Surrogate-model predictions

GaAs, complex formed by a missing arsenic atom and yttrium substituting for gallium; ML-estimated HSE06; binding energy (positive if they attract) (Fermi level at the conduction band's bottom): 0.86 eV
Si, complex formed by substitutional zinc and substitutional vanadium; ML-HSE06 (remark: shallow levels aren't counted); transition level above valence band (0/-1): 0.3 eV
cubic CaF2, complex formed by oxygen substituting for fluorine and niobium substituting for calcium; ML-HSE06; binding energy (positive if they attract) (Nb_Ca(0) + O_F(-1) → Nb_Ca–O_F(-1)): 0.54 eV
ZnTe, hafnium interstitial migration, q=0; surrogate r2SCAN; migration barrier: 1.22 eV
SnO2 (P42/mnm), Mo migration by the interstitial mechanism, rutile, charge +2; estimated r2SCAN; migration barrier: 1.32 eV
alpha-quartz GeO2 (P3121), complex formed by tin substituting for germanium and gallium substituting for oxygen; ML-predicted HSE06; binding energy (positive if they attract) (between neutral defects): 0.63 eV
BN (F-43m), Cu migration by the interstitial mechanism, zinc-blende, charge 0; ML-HSE06; migration barrier: 0.75 eV
alpha-quartz SiO2 (P3221), C on Si's site next to interstitial Li; ML-estimated HSE06 (remark: shallow levels aren't counted); transition level above valence band (-1/-2): 7.55 eV
4H-SiC, complex formed by phosphorus substituting for carbon and potassium substituting for carbon; estimated HSE06; binding energy (positive if they attract) (Fermi level at the valence band's top): -0.84 eV
monoclinic ZrO2 (P21/c), interstitial Be next to interstitial Na; ML-HSE06 (remark: shallow levels aren't counted); transition level below conduction band (+3/+1): 1.14 eV
WC-type TaN (P-6m2), diffusion of nitrogen-site ruthenium via nitrogen vacancies; ML-predicted r2SCAN; migration barrier: 4.58 eV
Ge, complex formed by substitutional beryllium and substitutional beryllium; ML-predicted HSE06 (remark: shallow levels aren't counted); transition level above valence band (-1/-2): 0.12 eV